These calculated values have been blurred a little, so none is exact

According to approximate DFT-HSE06, Ga on Hf's site next to Mg on Hf's site in HfZrO4 (space group Pc) (an ordered alloy) (remark: the host may rearrange around Ga_Hf–Mg_Hf(0); the host may rearrange around Mg_Hf(0)) has a binding energy E<sub>b</sub> for (Ga<sub>Hf</sub>-Mg<sub>Hf</sub>)<sup>×</sup> from Ga<sub>Hf</sub><sup>×</sup> + Mg<sub>Hf</sub><sup>×</sup> (isolated defects minus complex) of 0.88 eV.
According to approximate DFT-HSE06, a substitutional Au impurity paired with a substitutional B impurity in diamond cubic silicon (space group Fd-3m) has a binding energy E<sub>b</sub> for (Au<sub>Si</sub>-B<sub>Si</sub>)<sup>•</sup> from Au<sub>Si</sub><sup>•</sup> + B<sub>Si</sub>′ + h⁺ (isolated defects minus complex) of 0.83 eV.